Within ML-r²SCAN, Na2TmW2ClO8 in #166 is found to have an optical dielectric constant calculated with r2SCAN of 2.88.